Formula  Symmetry  System  Functional  Remark  Result
LiInW2O8  C2/c  at 300 K  ML-DFT-r2SCAN  -  isotopically pure lattice thermal conductivity 3.7 W/m·K
C₁₂H₁₁BrAl₄S  P1̄, No. 2  -  ML-r²SCAN+rVV10  -  hole effective mass 5.9 m_0
Rb2PuCl6  Fm-3m  (110) surface, from the bulk band edges  ML-DFT-HSE06  -  valence band maximum below the vacuum level 8.10 eV
amorphous Hf0.6Al0.4O1.8 on Ge  -  -  ML-r²SCAN with hybrid band edges  a learned potential made the glass; this method failed a lab check  ΔE_c (insulator minus the semiconductor) 2.87 eV
CuAlSe₂(103) contacted by PtSe₂(0001)  -  -  ML-r²SCAN+rVV10 with HSE06 band edges  this method failed a lab check  Schottky barrier height for electrons 1.39 eV
Ca₂IrPd₅Pt₃Si₅  Pmn2₁, No. 31  -  ML-DFT-r2SCAN  -  plasma energy ħω_p 3.01 eV
monolayer GaTe on MoSi2(110)  -  -  ML-r²SCAN+rVV10  -  work of adhesion W_adh for rigid separation 0.81 J/m²
AcTe₂Tl  I4/mmm, No. 139  As_Te  ML-r²SCAN+rVV10 with HSE06 band edges  further charges may be stable  (-1/0) level relative to the valence band maximum 0.00 eV